Machine-learning estimates, not calculations

Task: estimate the estimated hybrid DFT (HSE06) result for a C-site vacancy complexed with Ni substituting for C (V_C–Ni_C) in 4H-carborundum (remark: shallow levels aren't counted).
Answer: (1-/2-) thermodynamic transition level above the valence band edge 2.68 eV

Task: estimate the surrogate hybrid DFT (HSE06) result for Li substituting for Ti complexed with Ca substituting for Ti (Li_Ti–Ca_Ti) in anatase (titanium(IV) oxide) (remark: shallow levels aren't counted).
Answer: (1+/0) thermodynamic transition level above the valence band edge 1 eV